| crystal | space group | method | E_ZPE [meV/atom] |
|---|---|---|---|
| Li2Te | P21/c | ML-DFT (r2SCAN) | 38.8 |
| ClO6Se2SmSn | #160 | ML-r2SCAN+U | 58.6 |
| Br16CuFr4Mn5 | #6 | ML-r2SCAN+rVV10 | 18.3 |
| AsIrV | #62 | ML-DFT (r2SCAN) | 34.2 |
| AlGeO3 | #162 | ML-DFT (r2SCAN) | 85 |
| IrMg2O4 | #2 | ML-DFT (r2SCAN) | 70.8 |
| CrVF6 | R-3 | ML-r2SCAN+U | 60.6 |
| CaO6Sb2Zr | #146 | ML-DFT (r2SCAN) | 57.2 |
| Ag3In2KTe5 | #63 | ML-r2SCAN+rVV10 | 17.0 |
| PtZr3 | #223 | ML-DFT (r2SCAN) | 22.9 |
| AsCrO6Sr | #149 | ML-r2SCAN+U | 73.3 |
| F6PtSr | #148 | ML-DFT (r2SCAN) | 51.1 |
| Pt15S18Sn14 | #146 | ML-DFT (r2SCAN) | 33.7 |
| AsClO5RbTa | #129 | ML-DFT (r2SCAN) | 62.7 |
| Mn3N | #227 | ML-DFT (r2SCAN) | 49.5 |
| Cr2O8Sr3Y | #1 | ML-r2SCAN+U | 58.8 |